Crystal & Space group & Case & Method & Remark & (1+/0) thermodynamic transition level above the valence band edge [eV] \\
\hline
TiAs$_2$O$_7$ & No. 15 & sulfur substitutional on arsenic & ML-r2SCAN with HSE06 band edges & further charges may be stable & 3.8 \\
wurtz-stannite SnCdLi$_2$S$_4$ & - & nitrogen substitutional on tin & ML-r2SCAN with HSE06 band edges & further charges may be stable & 1.6 \\
VYO$_4$ & No. 88 & magnesium substitutional on yttrium & ML-HSE06 & further charges may be stable & 0.4 \\
SnSrO$_3$ & No. 140 & niobium substitutional on tin & ML-HSE06 & further charges may be stable & 3.4 \\
Rb2ZnH4 & Pnma & interstitial Li & ML-r2SCAN with HSE06 band edges & further charges may be stable & 4.2 \\
Pb$_2$AlO$_3$I & No. 150 & iodine vacancy & ML-r2SCAN with HSE06 band edges & further charges may be stable & 3.0 \\
Ti$_2$Tl$_2$O$_7$ & No. 12 & thallium vacancy & ML-r2SCAN with HSE06 band edges & further charges may be stable & 1.5 \\
zincblende AlN & - & silicon substitutional on aluminum & ML-r2SCAN with HSE06 band edges & further charges may be stable & 4.4 \\
NbCu$_3$Te$_4$ & No. 215 & interstitial hydrogen atom & ML-r2SCAN+rVV10 with HSE06 band edges & further charges may be stable & 0.6 \\
ScAsO4 & I41/amd & Se on As's site & ML-HSE06 & further charges may be stable & 4.1 \\
RhSi3P2 & P1 & Mn on Rh's site & ML-r2SCAN with HSE06 band edges & further charges may be stable & 0.2 \\
CaAlSiO4F & C2/c & P on Si's site & ML-r2SCAN with HSE06 band edges & further charges may be stable & 6.0 \\
K6GdFe2P5 & Pm & interstitial K & ML-r2SCAN+rVV10 with HSE06 band edges & further charges may be stable & 1.2 \\
ZrSi$_2$N$_4$ & No. 55 & silicon antisite on the nitrogen site & ML-r2SCAN with HSE06 band edges & further charges may be stable & 2.0 \\
MgTe & No. 186 & aluminum substitutional on magnesium & ML-HSE06 & further charges may be stable & 2.9 \\
Ti$_3$Zn$_2$O$_8$ & No. 155 & protactinium substitutional on titanium & ML-HSE06 & further charges may be stable & 1.4 \\